formula, space group, case, functional, remark, result
"InAlSb (37.5% In)/GaAsSb (62.5% Sb) interface, coherently strained to (001)-oriented In0.875Al0.125As", -, -, ML-HSE06 + spin-orbit coupling, this method failed a lab check, hole barrier from the first layer into the second 0.04 eV
Zn3PSe3S, No. 8, interstitial Zn, ML-r²SCAN with HSE06 band edges, further charges may be stable, transition level above valence band (+1/0) 1.24 eV
ordered Mg0.5Zn0.5Se0.5S0.5, No. 156, Ni at the Mg position, ML-r²SCAN with HSE06 band edges, further charges may be stable, transition level above valence band (+1/0) 0.42 eV
Gd14ZrTe7S16, No. 67, (110) face, ML-r²SCAN+rVV10, -, ionization potential 5.29 eV